Estimates, from a fitted model

# ML-estimated Debye temperature Θ_D [K]; ML-estimated atomic volume [Å³ per atom]; ML-estimated formation enthalpy [eV/at.]; ML-estimated bulk modulus [GPa]
HoIn2.4Sb0.6 is 202 24.9 -0.52 61
La₂Fe₂P₃Ru₂O₇ is 375 14.00 -2.3 113
Be₀.₈Pt₀.₂ is 588 9.15 -0.41 174
Li₁.₀₂Ca₀.₀₅Mn₀.₉₅O₂ is 609 9.18 -2.2 115
PrPBi2Se3 is 168 27.7 -0.9 41.0
PrIr₃Si₂ is 379 16.31 -0.9 205
Zr2Ni0.9Fe0.1 is 227 18.48 -0.35 112
NiFeS is 348 12.95 -0.40 115
B₂GdORh₂ (space group I4/mmm) is 379 12.34 -1.3 196
BaNa5As3 is 259 26.1 -0.73 30.6
Cr₂Ga is 530 12.79 -0.06 156
PrSi₃ is 397 18.87 -0.50 83
CaAg₄Ge₁₂ is 253 20.2 -0.03 74
Ho₂Cu₂In is 238 20.9 -0.44 76
Ir0.4Mo0.6 is 399 14.89 -0.19 314
SrHg₂Sb₂S₈ is 189 25.0 -0.56 29.8